These calculated values have been blurred a little, so none is exact

Calculations on Si on In's site next to a vacancy of Ga in CuAu-I ordered InGaAs2 (P-4m2) (an ordered alloy) with approximate HSE (remark: Si_In–v_Ga can rearrange into a lower defect) yield an ε(−/2−) − E<sub>v</sub> of -0.05 eV.
Calculations on Nb on Zr's site next to Y on Zr's site in monoclinic ZrO2 (P21/c) with approximate HSE yield an ε(0/−) − E<sub>v</sub> of 4.15 eV.
Calculations on the (Vac<sub>Al</sub> + Zn<sub>Al</sub>) complex in alpha-alumina (R-3c) with approximate HSE (remark: Zn_Al–v_Al(+1) can rearrange into a lower defect; Zn_Al–v_Al(0) can rearrange into a lower defect; Zn_Al–v_Al can rearrange into a lower defect) yield an ε(+/0) − E<sub>v</sub> of 0.5 eV.
Calculations on the (N<sub>i</sub> + S<sub>N</sub>) complex in wurtzite aluminum nitride (P6<sub>3</sub>mc) with approximate HSE (remark: the host may rearrange around S_N–N_i(-2)) yield an ε(0/2−) − E<sub>v</sub> of 4.52 eV.